# Surrogate-model predictions for real and hypothetical materials

Within ML-DFT (r2SCAN), orthorhombic Sr2MgCrN4 (Pmmn, no. 59) is found to have a static relative permittivity of 15.5.